{"compound": "film of AlSb(111)B [F4̄3m] on NaF(100) [Fm3̄m]", "method": "ML-r2SCAN+rVV10", "remark": "this method failed a lab check", "work of separation W_sep [J m⁻²]": 0.57}
{"compound": "P-4m2 InGaSb2(112) [zincblende (110)] on F-43m GaN(110)", "method": "ML-r2SCAN+rVV10", "remark": "this method failed a lab check", "work of separation W_sep [J m⁻²]": 1.09}
{"compound": "film of Ca₂V₂O₇(101) [P1̄] on TeO₂(110) [P4₁2₁2]", "method": "ML-r2SCAN+rVV10", "remark": "this method failed a lab check", "work of separation W_sep [J m⁻²]": 0.74}
{"compound": "P4/nmm SrHCl(001) on I41/a BaMoO4(001)", "method": "ML-r2SCAN+rVV10", "remark": "this method failed a lab check", "work of separation W_sep [J m⁻²]": 0.59}
{"compound": "film of MoO₃(100) [Pnma] on Cu₂O(110) [Pn3̄m], lattice match 2", "method": "ML-r2SCAN+rVV10", "remark": "this method failed a lab check", "work of separation W_sep [J m⁻²]": 0.84}
{"compound": "Im-3m Ta(110) on Fm-3m NaBr(100)", "method": "ML-r2SCAN+rVV10", "remark": "this method failed a lab check", "work of separation W_sep [J m⁻²]": 0.46}
{"compound": "film of K₃OI(100) [Pm3̄m] on Si(111) [Fd3̄m]", "method": "ML-r2SCAN+rVV10", "remark": "this method failed a lab check", "work of separation W_sep [J m⁻²]": 1.98}
{"compound": "film of TaAs₂(201̄) [C2/m] on GdNbO₄(010) [C2/c]", "method": "ML-r2SCAN+rVV10", "remark": "this method failed a lab check", "work of separation W_sep [J m⁻²]": 0.56}